Machine-learning estimates for real and hypothetical materials (not simulated directly)

a TaRhY(101) slab (P42/mmc, tetragonal) was studied in ML-DFT (r2SCAN), where its E_surf equals 1.80 J m⁻².
Ag7Zn7Ca2Sr12Ba (P-4m2, tetragonal) was studied in ML-DFT (r2SCAN), where its plasma frequency equals 3.02 eV.
Within ML-hybrid DFT (HSE06), a Bi2NdO4F(001) slab (P4/mmm, tetragonal) (from the bulk band edges) (remark: 4f levels left out) is found to have a VBM depth below vacuum of 6.64 eV.
Within ML-r²SCAN+rVV10 with HSE06 band edges, Ni(100)/single-layer α-In2Se3 (octahedral In down) (remark: this method failed a lab check) is found to have an electron Schottky barrier of 0.02 eV.
Mg5BaGe2 (Immm, orthorhombic) was studied in ML-DFT (r2SCAN), where its predicted band-gap energy equals 0.00 eV.
Within ML-DFT (r2SCAN), a C3N(110) slab (C2221, orthorhombic) is found to have an E_surf of 0.28 J m⁻².
orthorhombic Bi2O2S(021) on top of hexagonal Co(0001), coincidence cell 3 was studied in ML-r²SCAN+rVV10 (remark: this method failed a lab check), where its work of separation equals 1.46 J m⁻².
Within ML-r²SCAN and r²SCAN+rVV10, Bi2Sr2Ra (P-1, triclinic) is found to have an ε_inf of 8.2.
Within ML-DFT (r2SCAN), W4Zn7AlHf12 (Amm2, orthorhombic) is found to have a plasma frequency of 2.46 eV.
amorphous Na2O-doped ZrO2 (9.9 mol% Na2O) was studied in ML-r²SCAN with HSE06's shift (remark: a learned potential made the glass; this method failed a lab check), where its predicted Tauc-plot optical bandgap equals 5.17 eV.
a Lu/amorphous HfO2 gate stack was studied in ML-DFT (r2SCAN) (remark: a learned potential made the glass; this method failed a lab check), where its metal gate effective work function equals 3.34 eV.
Within ML-r²SCAN+rVV10, amorphous Ta2O5-BaO-TiO2-GeO2 (molar ratio 30.7:30.1:24.8:14.4) (remark: a learned potential made the glass) is found to have a formation energy relative to the pure elements of -3.07 eV per atom.
Within ML-r²SCAN+rVV10, amorphous Zn36Al32In18Sn14 oxide (remark: a learned potential made the glass) is found to have a Young's modulus E of 116 GPa.
In7Sc6Sb13 (R3, rhombohedral) was studied in ML-hybrid DFT (HSE06), where its predicted band-gap energy equals 0.61 eV.
the junction between ZnTe0.5625Se0.4375 and CdSe, strained to Al0.625Ga0.375Sb (001) was studied in ML-HSE06 with spin–orbit coupling (remark: this method failed a lab check), where its valence band offset ΔEv (positive if lower in the second layer) equals 0.63 eV.
Within ML-r²SCAN+rVV10 with HSE06 band edges, the HfGeO4(112) (scheelite type)/Rh(111) interface is found to have an electron Schottky barrier of 3.10 eV.